# Properties predicted by machine learning for known or invented materials

ML-r²SCAN+rVV10 with HSE06 band edges predicts that a cubic NiAl(110)/monoclinic TaON(100) Schottky contact (remark: this method failed a lab check) has a Schottky barrier height for electrons of 0.32 eV. ML-r²SCAN+rVV10 with HSE06 band edges gives a tetragonal Zr5Te4(100)/cubic NaBr(100) Schottky contact (remark: this method failed a lab check) a Schottky barrier height for electrons of 1.46 eV. ML-r²SCAN+rVV10 with HSE06 band edges gives a tetragonal CuAl2(211)/orthorhombic AgCuS(010) Schottky contact (remark: this method failed a lab check) a Schottky barrier height for electrons of 0.53 eV. ML-r²SCAN+rVV10 with HSE06 band edges gives a tetragonal HfSiS(001)/trigonal CdAs2O6(10-10) Schottky contact (remark: this method failed a lab check) a Schottky barrier height for electrons of -0.13 eV. ML-r²SCAN+rVV10 with HSE06 band edges predicts that P63/mmc La(0001) on Fd-3m MgIn2S4(100) (remark: this method failed a lab check) has a Schottky barrier height for electrons of 0.09 eV. ML-r²SCAN+rVV10 with HSE06 band edges gives a cubic VN(100)/tetragonal AgGaS2(101) Schottky contact (remark: this method failed a lab check) a Schottky barrier height for electrons of 0.79 eV. ML-r²SCAN+rVV10 with HSE06 band edges predicts that a hcp Tl(10-10)/tetragonal Sr3SiO5(110) Schottky contact (remark: this method failed a lab check) has a Schottky barrier height for electrons of 3.02 eV. ML-r²SCAN+rVV10 with HSE06 band edges predicts that a hexagonal Zr(10-10)/monoclinic LaNbO4(110) Schottky contact (remark: this method failed a lab check) has a Schottky barrier height for electrons of 0.86 eV. ML-r²SCAN+rVV10 with HSE06 band edges gives a hexagonal Ti5Si3(10-11)/zinc-blende VAs(110) Schottky contact (remark: this method failed a lab check) a Schottky barrier height for electrons of 0.62 eV. ML-r²SCAN+rVV10 with HSE06 band edges gives a hexagonal Pt2B(0001)/trigonal PtS2(0001) Schottky contact (remark: this method failed a lab check) a Schottky barrier height for electrons of 0.55 eV. ML-r²SCAN+rVV10 with HSE06 band edges predicts that a C15 YRh2(110)/tetragonal TlInSe2(110) Schottky contact (remark: this method failed a lab check) has a Schottky barrier height for electrons of 0.02 eV. ML-r²SCAN+rVV10 with HSE06 band edges gives a hexagonal Zr(0001)/M'-GdTaO4(001) Schottky contact (remark: this method failed a lab check; 4f levels left out) a Schottky barrier height for electrons of 1.12 eV. ML-r²SCAN+rVV10 with HSE06 band edges predicts that a B20 PdGa(111)/TiO2(112) (I41/amd) Schottky contact (remark: this method failed a lab check) has a Schottky barrier height for electrons of 0.22 eV. ML-r²SCAN+rVV10 with HSE06 band edges gives Fddd TiGe2(010) on P41212 SiO2(101) (remark: this method failed a lab check) a Schottky barrier height for electrons of 2.98 eV. ML-r²SCAN+rVV10 with HSE06 band edges predicts that Fm-3m Pt(111) on Fddd Sc2Te3(001) (remark: this method failed a lab check) has a Schottky barrier height for electrons of 0.25 eV. ML-r²SCAN+rVV10 with HSE06 band edges gives a fcc Pd(100)/tetragonal InGaSb2(001) [zincblende (100)] Schottky contact (remark: this method failed a lab check) a Schottky barrier height for electrons of 0.11 eV. ML-r²SCAN+rVV10 with HSE06 band edges predicts that a fcc Ag(111)/zinc-blende AlSb(111)A Schottky contact, coincidence cell 2 (remark: this method failed a lab check) has a Schottky barrier height for electrons of 0.96 eV. ML-r²SCAN+rVV10 with HSE06 band edges predicts that a tetragonal Zr3Ge(110)/tetragonal Bi2OS2(001) Schottky contact (remark: this method failed a lab check) has a Schottky barrier height for electrons of -0.30 eV. ML-r²SCAN+rVV10 with HSE06 band edges predicts that P63/mmc Sr(10-11) on P63mc CdSe(11-20) (remark: this method failed a lab check) has a Schottky barrier height for electrons of -0.30 eV. ML-r²SCAN+rVV10 with HSE06 band edges gives a fcc Ag(111)/hexagonal LiO(0001) Schottky contact (remark: this method failed a lab check) a Schottky barrier height for electrons of 3.30 eV. ML-r²SCAN+rVV10 with HSE06 band edges gives a fcc Al(111)/defect chalcopyrite ZnAl2Se4(100) Schottky contact (remark: this method failed a lab check) a Schottky barrier height for electrons of 1.39 eV. ML-r²SCAN+rVV10 with HSE06 band edges gives a cubic ZrRh3(111)/hexagonal GaN(11-20) Schottky contact (remark: this method failed a lab check) a Schottky barrier height for electrons of 1.26 eV. ML-r²SCAN+rVV10 with HSE06 band edges predicts that Im-3m Mo(110) on R-3 MgTiO3(0001) (remark: this method failed a lab check) has a Schottky barrier height for electrons of 0.77 eV. ML-r²SCAN+rVV10 with HSE06 band edges predicts that a fcc Al(110)/monoclinic AlNbO4(110) Schottky contact (remark: this method failed a lab check) has a Schottky barrier height for electrons of 0.62 eV. ML-r²SCAN+rVV10 with HSE06 band edges gives a tetragonal Y2BiO2(103)/zircon-type HfSiO4(110) Schottky contact (remark: this method failed a lab check) a Schottky barrier height for electrons of 2.09 eV. ML-r²SCAN+rVV10 with HSE06 band edges predicts that a fcc Al(100)/rhombohedral LaAlO3(10-14) Schottky contact (remark: this method failed a lab check) has a Schottky barrier height for electrons of 0.92 eV. ML-r²SCAN+rVV10 with HSE06 band edges predicts that a cubic FeCo(110)/trigonal MgBr2(0001) Schottky contact (remark: this method failed a lab check) has a Schottky barrier height for electrons of 1.70 eV. ML-r²SCAN+rVV10 with HSE06 band edges gives a D03 LaMg3(110)/orthorhombic BaZnF4(010) Schottky contact (remark: this method failed a lab check) a Schottky barrier height for electrons of 0.58 eV. ML-r²SCAN+rVV10 with HSE06 band edges gives a cubic LaH2(111)/ferroelectric orthorhombic ZrO2(100) Schottky contact (remark: this method failed a lab check) a Schottky barrier height for electrons of 0.85 eV. ML-r²SCAN+rVV10 with HSE06 band edges predicts that a trigonal PtSe2(0001)/cubic NaBr(100) Schottky contact, coincidence cell 2 (remark: this method failed a lab check) has a Schottky barrier height for electrons of 3.28 eV. ML-r²SCAN+rVV10 with HSE06 band edges gives a monoclinic Co2Al9(001)/orthorhombic PtGeSe(100) Schottky contact, coincidence cell 2 (remark: this method failed a lab check) a Schottky barrier height for electrons of 0.23 eV. ML-r²SCAN+rVV10 with HSE06 band edges gives Fm-3m Al(111) on Cmc21 Bi2GeO5(100) (remark: this method failed a lab check) a Schottky barrier height for electrons of 0.63 eV.